Estimated by a model fitted to DFT

hexagonal Ti (10-10)/inverse perovskite Ti3AlN (110) interface | estimated r2SCAN+rVV10 | ideal work of separation: 4.3 J/m^2
hexagonal GaS (0001)/orthorhombic KCuO2 (110) interface | estimated r2SCAN+rVV10 | ideal work of separation: 0.2 J/m^2
hcp Er (10-10)/orthorhombic Ba2ZnBi2 (010) interface | estimated r2SCAN+rVV10 (remark: this method failed a lab check: work of separation) | ideal work of separation: 1.2 J/m^2
hexagonal NbN (10-10)/tetragonal Ca4As2O (101) interface | estimated r2SCAN+rVV10 (remark: this method failed a lab check: work of separation) | ideal work of separation: 1.3 J/m^2